Crystal & Symmetry & Method & Result \\
\hline
Sc$_4$B$_2$N & I4/mmm & ML-r²SCAN & elastic tensor component C$_{12}$ 65 GPa \\
Ba3LiSbO6 & R-3c & ML-r²SCAN & specific isochoric heat capacity c$_v$ at T = 298 K 0.363 J g⁻¹ K⁻¹ \\
Ba$_{14}$Cd$_2$Sb$_{11}$F$_4$ & P2 & ML-r2SCAN+rVV10 & D(E$_F$) 0.198 per eV per atom \\
ZnGaAlTe$_3$S & P1 & ML-r2SCAN+rVV10 and r2SCAN & largest longitudinal component of the piezoelectric stress tensor in any direction 0.15 C/m² \\
LaPd$_5$Sn & P4/mmm & ML-r²SCAN & absorption cross section per particle volume (C$_{abs}$/V) for a small sphere immersed in water, 400 to 700 nm 13.9 μm²/μm³ \\
Mg$_7$V & P-6m2 & ML-r²SCAN & predicted E$_g$^SOC 0.01 eV \\
Ca$_3$Y$_2$Al$_4$Zn$_4$Ga$_4$ & P-3m1 & ML-r²SCAN & colour parameter L* 80.9 \\
Ba$_2$Au$_4$Zn$_3$Sc & P-4m2 & ML-r²SCAN & ρ$_{0λ}$ along the best axis 16.4 ×10⁻¹⁶ Ω m² \\
Co$_2$As$_2$Pd$_3$Se$_{12}$ & I4/mmm & ML-r2SCAN+rVV10 & Young's modulus 68 GPa \\
C$_6$H$_5$ClO$_4$Te & P2$_1$/c & ML-r2SCAN+SOC & conduction band spin-splitting energy 0.0 meV \\
CuPt$_9$Zn$_2$ & P4/mmm & ML-r²SCAN & density of states at the Fermi level 0.83 per eV per atom \\
Ba$_4$Al$_4$I$_3$ClO$_{24}$ & P-1 & ML-r²SCAN & atomization energy per atom 4.52 eV per atom \\
Mn$_2$NiPt$_3$ & P4/mmm & ML-r²SCAN & intensity reflection coefficient at 633 nm 59.6 % \\
CaBa$_2$Hf & P6$_3$/mmc & ML-r²SCAN & dip reflectance 46.5 % \\
Mg6In5Ga & Cmmm & ML-r²SCAN & smallest principal value of unscreened ħω_p 8.41 eV \\
La$_2$ZnIn & R-3m & ML-r²SCAN & ε$_2$ at 0.75 eV excluding the intraband (Drude) term 33.4 \\